Learned estimates of DFT results for real and hypothetical materials (not calculations).

| crystal | space group | functional | Young's modulus [GPa] |
|---|---|---|---|
| Y3Sc9Sb4Te3Au | P2/m | ML-DFT (r2SCAN) | 106 |